# Surrogate-model predictions (not simulated directly)

Task: estimate the ML-r2SCAN meta-GGA result for CsAcNb2O7 (#123).
Answer: hole mass 2.86 m_e

Task: estimate the ML-r2SCAN meta-GGA result for RuPtIn2(2 1 1) (#123).
Answer: surface energy 1.30 J/m²

Q: What does ML-r²SCAN with HSE06's shift give for amorphous Cu61La39 oxynitride with 58% N (remark: a learned potential made the glass; this method failed a lab check)?
A: The estimated Tauc gap is 2.51 eV.

Task: estimate the ML-r2SCAN meta-GGA result for FePO4 (iron(III) phosphate) (#74) (remark: without LO-TO splitting).
Answer: top optical phonon 1155 cm⁻¹

Q: What does ML-HSE06 hybrid DFT give for amorphous Si64La36 oxynitride with 19% N (remark: a learned potential made the glass)?
A: The estimated gap with tail states is 4.65 eV.

Q: What does ML-r2SCAN meta-GGA give for V3Mn2Sb4(01-14) (#164)?
A: The surface energy is 0.80 J/m².

Q: What does ML-r²SCAN with HSE06 band edges give for the point defect Fe_Li in Li2W2O7 (lithium ditungstate) (#2) (remark: further charges may be stable)?
A: The transition level above valence band (+1/0) is 4.26 eV.

Q: What does ML-r²SCAN with HSE06 band edges give for V on Li's site in Li2Pt(IO3)6 (P3) (remark: further charges may be stable)?
A: The transition level above valence band (+1/0) is 2.67 eV.

Q: What does ML-r²SCAN with HSE06's shift give for amorphous tin tellurium titanium aluminum oxide (Te/(Sn+Te+Ti+Al) = 0.25, Ti/(Sn+Te+Ti+Al) = 0.22, Al/(Sn+Te+Ti+Al) = 0.09) (remark: a learned potential made the glass; this method failed a lab check)?
A: The estimated Tauc gap is 3.59 eV.

Q: What does ML-r2SCAN meta-GGA give for Mg2In3As3Te2 (#44)?
A: The electronic permittivity by r2SCAN is 8.6.

Task: estimate the ML-r²SCAN+rVV10 result for C7H6Cl3NO (#19).
Answer: bulk modulus 12.4 GPa

Task: estimate the ML-r²SCAN+U result for TmCrO4 (#98).
Answer: mean electron mass 4.0 electron masses

Task: estimate the ML-r²SCAN+rVV10 result for In2PaCl6 (P21/c) (remark: without LO-TO splitting).
Answer: top optical phonon 286 cm⁻¹

Q: What does ML-r2SCAN meta-GGA give for Ra4SrZr5O15 (#166)?
A: The estimated band gap is 3.78 eV.

Q: What does ML-HSE06 hybrid DFT give for Pr2Si2O7 (P21/c)?
A: The electronic permittivity is 3.13.

Q: What does ML-r2SCAN meta-GGA give for the point defect v_Ag^× in Ag2Ga2OSe3 (#5) (Ag-rich growth conditions)?
A: The defect formation energy is 0.55 eV.